Within ML-r2SCAN with HSE06 band edges, P on Ge's site in Y3CuGeSe7 (P63) (remark: further charges may be stable) is found to have a transition level ε(0/+1) measured from the VBM of 1.6 eV.
Within ML-HSE, Nb on Ti's site in Zr3TiPb3O11 (P21) (remark: further charges may be stable) is found to have a transition level ε(0/+1) measured from the VBM of 3.2 eV.
Within ML-HSE, a Fe-on-Ta substitution (FeTa) in TaSbO5 (P21/m) (remark: further charges may be stable) is found to have a transition level ε(0/+1) measured from the VBM of 0.4 eV.
A Li-on-Sr substitution (LiSr) in NaSrP (Pnma) was studied in ML-r2SCAN with HSE06 band edges (remark: further charges may be stable), where its transition level ε(0/+1) measured from the VBM equals 0.1 eV.
Within ML-DD-RSH-CAM, a missing S atom (VS) in Sn2Ge2S5 (P21/c) (remark: further charges may be stable) is found to have a transition level ε(0/+1) measured from the VBM of 0.5 eV.
F on S's site in BaPt2S3 (P41212) was studied in ML-DD-RSH-CAM (remark: further charges may be stable), where its transition level ε(0/+1) measured from the VBM equals 1.5 eV.
An Al-on-Zn substitution (AlZn) in Be3ZnAu8O16 (Fddd) was studied in ML-r2SCAN with HSE06 band edges (remark: further charges may be stable), where its transition level ε(0/+1) measured from the VBM equals 2.1 eV.
A missing O atom (VO) in Y2OSe2 (P21/c) was studied in ML-r2SCAN with HSE06 band edges (remark: further charges may be stable), where its transition level ε(0/+1) measured from the VBM equals 2.2 eV.
A F-on-O substitution (FO) in SrIn2O4 (Pnma) was studied in ML-r2SCAN with HSE06 band edges (remark: further charges may be stable), where its transition level ε(0/+1) measured from the VBM equals 3.5 eV.
Within ML-r2SCAN with HSE06 band edges, a missing O atom (VO) in BaIn2O4 (Fd-3m) (remark: further charges may be stable) is found to have a transition level ε(0/+1) measured from the VBM of 2.6 eV.
Pt on O's site in SrZn2O3 (Immm) was studied in ML-r2SCAN with HSE06 band edges (remark: further charges may be stable), where its transition level ε(0/+1) measured from the VBM equals 1.4 eV.
O on Se's site in BiRuSe (P21/c) was studied in ML-HSE (remark: further charges may be stable), where its transition level ε(0/+1) measured from the VBM equals 0.3 eV.
Within ML-r2SCAN with HSE06 band edges, a Ni-on-As substitution (NiAs) in MgAs2O6 (C2/m) (remark: further charges may be stable) is found to have a transition level ε(0/+1) measured from the VBM of 0.9 eV.
Within ML-HSE, a S-on-P substitution (SP) in Au3SnP7 (P21/m) (remark: further charges may be stable) is found to have a transition level ε(0/+1) measured from the VBM of 0.5 eV.
Antisite vanadium on the Sc sublattice in ScVO4 (R-3) was studied in ML-HSE (remark: further charges may be stable), where its transition level ε(0/+1) measured from the VBM equals 2.5 eV.
Within ML-HSE, a F-on-O substitution (FO) in sinoite (Si2ON2) (remark: further charges may be stable) is found to have a transition level ε(0/+1) measured from the VBM of 3.9 eV.